Estimates for ideal, clean interfaces

- Be(0001) on Al2O3(100) (β-gallia structure): ML-r2SCAN+rVV10 (remark: this method failed a lab check: a work of adhesion's change between two substrates) interfacial cleavage energy 0.4 J m-2
- orthorhombic TiSi(210) deposited on α-CdP2(010): ML-r2SCAN+rVV10 (remark: this method failed a lab check: work of separation) work of separation (WoS) 1.25 J m-2